Estimates for ideal, clean interfaces

Q: What does ML-predicted r²SCAN+rVV10 give for a Zn(0001)/Ti₃Al(0001) junction?
A: The work of separation is 2.72 J/m².

Q: What does ML-predicted r²SCAN+rVV10 give for a Li(110)/hexagonal ZnS(101̄0) [4H polytype] junction (remark: this method failed a lab check: work of separation)?
A: The work of separation is 1.33 J/m².

Q: What does ML-predicted r²SCAN+rVV10 give for a PtSn₂(111)/SrMoO₄(001) junction (remark: this method failed a lab check: work of separation)?
A: The work of separation is 0.4 J/m².

Q: What does ML-predicted r²SCAN+rVV10 give for a β-Co(110)/Cr₂O₃(0001) junction (remark: this method failed a lab check: work of separation)?
A: The work of separation is 2.24 J/m².